Rough figures, taken from calculations and perturbed at random

* 4H-SiC in #186, interstitial F (F$_{\mathrm{i}}$) diffusion, 1+ charge state: approximate hybrid DFT (HSE06) migration barrier in the (0 0 1) plane 1.58 eV
* HfO$_{2}$ in #29, nearest-neighbor Si$_{\mathrm{Hf}}$–V$_{\mathrm{O}}$ pair: approximate hybrid DFT (HSE06) acceptor ionization energy (0/−) 5.02 eV